These calculated values have been blurred a little, so none is exact.

The entry for CdMgSe (43.75% Cd)/HgCdS (25% Hg) grown on InP(001) records the approximate HSE06+SOC valence band lineup (first layer measured from the second layer) as -0.1 eV.
The valence band lineup (first layer measured from the second layer) obtained with approximate dielectric-dependent hybrid+SOC for β-(Al₀.₂₅Ga₀.₇₅)₂O₃/β-Al₁.₅In₀.₂₅Ga₀.₂₅O₃ grown on β-Ga₂O₃(2̄01) (remark: this method failed a lab check: barrier for holes) is 0.3 eV.
Note on InAlP (75% In)/InGaAs (6.25% In) grown on GaAs(001): valence band lineup (first layer measured from the second layer) with approximate HSE06+SOC is -1.0 eV.
If you need the valence band lineup (first layer measured from the second layer) for AlGaSb (50% Al)/AlGaSb (37.5% Al) grown on GaSb(001), approximate HSE06+SOC gives about 0.0 eV.
In the approximate HSE06+SOC description of Si/SiGe (96.875% Ge) grown on Ge(110), the valence band lineup (first layer measured from the second layer) is about -0.64 eV.
The valence band lineup (first layer measured from the second layer) obtained with approximate dielectric-dependent hybrid+SOC for PbZrO3/LaAl0.5Y0.5O3 on LaAl0.5Y0.5O3(001) is about 0.76 eV.
Within the approximate HSE06+SOC approximation, the valence band lineup (first layer measured from the second layer) for AlGaAs (81.25% Al)/InGaP (31.25% In) grown on Al₀.₁₈₇₅Ga₀.₈₁₂₅As(001) takes the value about 0.13 eV.
The valence band lineup (first layer measured from the second layer) obtained with approximate HSE06+SOC for InAlP (37.5% In)/AlGaAs (12.5% Al) grown on GaAs(001) is -0.81 eV.
The valence band lineup (first layer measured from the second layer) for β-Al₁.₂₅In₀.₂₅Ga₀.₅O₃/β-Al₁.₅In₀.₂₅Ga₀.₂₅O₃ grown on β-Ga₂O₃(010) (remark: this method failed a lab check: barrier for holes), according to approximate dielectric-dependent hybrid+SOC, is about -0.1 eV.
What does approximate HSE06+SOC give for the valence band lineup (first layer measured from the second layer) of ZnSSe (12.5% Se)/Zn₀.₇₅Cd₀.₂₅S₀.₉₃₇₅Te₀.₀₆₂₅ grown on ZnS₀.₈₇₅Se₀.₁₂₅(001)? about -0.3 eV.
The approximate HSE06+SOC prediction for the valence band lineup (first layer measured from the second layer) of ZnSe0.5Te0.5/CdS0.9375Te0.0625 on InP(001) is 0.50 eV.
Q: What is the approximate HSE06+SOC valence band lineup (first layer measured from the second layer) for InAs0.6875Sb0.3125/InAs0.5Sb0.5 on InAs0.6875Sb0.3125(110) (remark: a layer has next to no gap)? A: -0.22 eV.
The valence band lineup (first layer measured from the second layer) obtained with approximate HSE06+SOC for GaAs/ZnMgSe (62.5% Zn) grown on GaAs(110) is about 1.20 eV.
